Formula	Space group	Method	Result
(170)-oriented PdN2Se surface	No. 10	ML-r2SCAN+rVV10	surface energy 0.19 J/m²
Ba4Mg2Si6O12(CN2)3N2	No. 2	ML-PBE0	electronic permittivity 2.89
TiBr2F	No. 71	ML-r2SCAN+U	electron effective mass 2.13 electron masses
Sn dissolved in Cu at 400 K	-	ML-r²SCAN	free energy of segregation to grain boundaries -0.63 eV